ML estimates (not calculations):

ML-r2SCAN with hybrid band edges predicts that the Dy₀.₈Eu₀.₂O₁.₅/GaN interface (remark: a learned potential made the glass; this method failed a lab check; 4f levels left out) has a conduction-edge offset (barrier for electrons) of 1.43 eV.
an ML model of a learned potential gives a-Si₁₀As₂₇S₆₃ (at.%) a mass per unit volume of 2.49 g/cc.